ML estimates for materials that may not exist:

Within ML-r²SCAN with HSE06 band edges, VNi3 on AlN(0001) (remark: this method failed a lab check) is found to have an n-type Schottky barrier height of 2.95 eV.

Os on AlN(0001) was studied in ML-r²SCAN with HSE06 band edges (remark: this method failed a lab check), where its n-type Schottky barrier height equals 3.40 eV.